These calculated values have been blurred a little, so none is exact.

Turning to a MgAl2Se4/GeS van der Waals heterostructure (remark: this method failed a lab check: barrier for holes), the approximate r²SCAN+rVV10 with HSE06 band edges valence-band offset (GeS minus MgAl2Se4) amounts to -0.04 eV.
The hole barrier height that approximate r²SCAN with HSE06 band edges assigns to a largely disordered PtTl/a-HfO2 gate stack, interfacial oxygen 2 nm⁻² (remark: a learned potential made the glass; doubtful) is 2.56 eV.
Question: For Be_{i} migration in zinc-blende AlAs (charge state +2), what is the three-dimensional migration energy in approximate HSE06? Answer: about 0.11 eV.
The table lists the approximate r²SCAN+rVV10 work of separation (WoS) for I4/mcm CuAl2(110) on I4/mmm Ba2SnO4(001) (remark: this method failed a lab check: work of separation) as 0.67 J m-2.
When a pair made of As on the Ge site and a missing O atom in rutile GeO2 is treated with approximate r²SCAN, the transition level (+3/+1) above Ev is 0.75 eV.
Next is a pair made of B on the Si site and vanadium on the Si site in 4H-SiC, where approximate r²SCAN puts the E(d = 4.36 Å) − E(nearest pair) for q = 0 (lowest found) at 0.21 eV.
System: Ga for Si in plane 4 (site 1, with 1 Ge and 3 Si as neighbours) at a contact of amorphous Ti0.33(Si,Ge)0.67 on Si0.5Ge0.5, sample 4; functional: approximate r²SCAN (VASP, unrelaxed); electron barrier height shift: 0.77 eV.
The approximate HSE06 number for the binding energy of the complex for neutral defects (positive = bound) of a pair made of Hf on the In site and Sn on the Ga site in monoclinic InGaZnO4 (indium gallium zinc oxide) (No. 10, chemically ordered alloy) (remark: Hf_In–Sn_Ga(+2) can rearrange into a lower defect) is about -0.01 eV.
For reference, the approximate r²SCAN three-dimensional diffusion barrier (upper limit) for Na migration by the interstitial mechanism in YF3 (Pnma, orthorhombic, charge +1) is about 2.1 eV.
In the case of a vacancy of O next to interstitial H in wurtzite BeO (P63mc) (remark: the atom fills the vacancy), the transition level (+1/-1) above Ev from approximate r²SCAN is 5.98 eV.
With the approximate HSE06 functional, the binding energy of the complex for EF at midgap (positive = bound) for a pair made of B on the Ge site and a missing Si atom in zinc-blende SiGe (chemically ordered alloy) works out to -0.34 eV.
